crystal; symmetry; system; method; remark; E(0/-) - E_VBM [eV]
monoclinic Hg₆Si₂O₇; C2/m, #12; calcium dopant on a mercury site (Ca_{Hg}); ML-r²SCAN with HSE06 band edges; further charges may be stable; 2.3
monoclinic Ba₃Al₂N₄; C2/c, #15; barium-on-aluminum antisite (Ba_{Al}); ML-r²SCAN with HSE06 band edges; further charges may be stable; 1.1
rhombohedral ZnPdBr₆; R-3, #148; palladium vacancy (V_{Pd}); ML-r²SCAN with HSE06 band edges; further charges may be stable; 1.0
monoclinic Sr₂BiSbO₆; C2/m, #12; strontium-on-bismuth antisite (Sr_{Bi}); ML-r²SCAN with HSE06 band edges; further charges may be stable; 0.3
monoclinic Ba₂Pr₂TeAu₂Se₄S; C2/m, #12; zirconium dopant on a praseodymium site (Zr_{Pr}); ML-r²SCAN+rVV10 with HSE06 band edges; "further charges may be stable; 4f levels left out"; 1.5
monoclinic Os₃As₂S₄; P2₁, #4; holmium dopant on an osmium site (Ho_{Os}); ML-r²SCAN with HSE06 band edges; "further charges may be stable; 4f levels left out"; 0.4
Ni3GaAl2S6; C2; S vacancy; ML-HSE06; further charges may be stable; 1.2
triclinic ordered In₀.₅Ga₁.₅O₃; P-1, #2; nitrogen dopant on an oxygen site (N_{O}); ML-r²SCAN with HSE06 band edges; further charges may be stable; 2.0
tetragonal Li₃Y₂USe₆; P4₂/n, #86; magnesium dopant on an yttrium site (Mg_{Y}); ML-r²SCAN with HSE06 band edges; further charges may be stable; 0.4
tetragonal ordered InAs₀.₅P₀.₅; P-4m2, #115; zinc dopant on an indium site (Zn_{In}); ML-DD-RSH-CAM; further charges may be stable; 0.0
monoclinic Li₅NbO₅; C2/c, #15; nitrogen dopant on an oxygen site (N_{O}); ML-r²SCAN with HSE06 band edges; further charges may be stable; 1.8
orthorhombic BaSi₆ON₈; Imm2, #44; gallium dopant on a silicon site (Ga_{Si}); ML-r²SCAN with HSE06 band edges; further charges may be stable; 1.0
AgGdO2; R-3m; N on O's site; ML-HSE06; further charges may be stable; 1.5
monoclinic Be₈Si₈Sb₁₂P₃N; C2, #5; aluminum dopant on a silicon site (Al_{Si}); ML-HSE06; further charges may be stable; 0.0
trigonal YCuZnAs₂; P3m1, #156; arsenic self-interstitial (Asᵢ); ML-HSE06; further charges may be stable; 0.0
orthorhombic La₂Ta₃O₈S₂; Pnnm, #58; hydrogen interstitial defect (Hᵢ); ML-HSE06; further charges may be stable; 1.1
rhombohedral ZnSnO₃; R-3, #148; nickel dopant on a zinc site (Ni_{Zn}); ML-r²SCAN with HSE06 band edges; further charges may be stable; 4.0
Si3N4; Fd-3m; C on N's site; ML-DD-RSH-CAM; further charges may be stable; 2.2
orthorhombic ordered Li₁.₅Cs₀.₅O; Ibam, #72; hydrogen interstitial defect (Hᵢ); ML-HSE06; further charges may be stable; 3.4
orthorhombic CsCuPaSe₃; Cmcm, #63; chromium dopant on a protactinium site (Cr_{Pa}); ML-r²SCAN+rVV10 with HSE06 band edges; further charges may be stable; 1.3
orthorhombic LiGe₃P₃; Pmc2₁, #26; carbon dopant on a phosphorus site (C_{P}); ML-HSE06; further charges may be stable; 0.3
rhombohedral Sr₉Ag₃Ir₈O₃₆; R3, #146; zirconium dopant on a strontium site (Zr_{Sr}); ML-HSE06; further charges may be stable; 1.4
tetragonal MgGeN₂; I-42d, #122; lithium dopant on a magnesium site (Li_{Mg}); ML-r²SCAN with HSE06 band edges; further charges may be stable; 1.0
tetragonal BaAgSF; P4/nmm, #129; sulfur vacancy (V_{S}); ML-DD-RSH-CAM; further charges may be stable; 3.3
InW7Se14S; P63/mmc; Fe on W's site; ML-HSE06; further charges may be stable; 0.6
hexagonal W₃Te₂Se₄; P-6m2, #187; niobium dopant on a tungsten site (Nb_{W}); ML-r²SCAN+rVV10 with HSE06 band edges; further charges may be stable; 0.1
SrCu2GeS4; P3121; C on S's site; ML-HSE06; further charges may be stable; 1.0
tetragonal ScVO₄; I4₁/amd, #141; nitrogen dopant on an oxygen site (N_{O}); ML-r²SCAN with HSE06 band edges; further charges may be stable; 2.0
tetragonal ZrSnO₄; I4₁/amd, #141; europium dopant on a tin site (Eu_{Sn}); ML-DD-RSH-CAM; further charges may be stable; 2.8
monoclinic Zn₂OSe; P2₁/c, #14; oxygen vacancy (V_{O}); ML-DD-RSH-CAM; further charges may be stable; 2.6
orthorhombic FeAs₄; C222₁, #20; sulfur dopant on an arsenic site (S_{As}); ML-r²SCAN with HSE06 band edges; further charges may be stable; 1.4
orthorhombic B₂SiO₅; Pnnm, #58; silicon vacancy (V_{Si}); ML-HSE06; further charges may be stable; 3.0